Approximate values from a learned model for real and hypothetical materials (not first-principles results):

Al on Ti's site in Lu2Ti4O11 (space group C2/c) was studied in ML-r2SCAN with HSE06 band edges (remark: further charges may be stable), where its trap level Et − Ev (0/-) equals 1.1 eV.

Within ML-r2SCAN+rVV10, P42/mnm GeO2(101) on Pmc21 AlInN2(110) [wurtzite (10-10)] (remark: this method failed a lab check) is found to have an ideal work of separation of 1.5 J m⁻².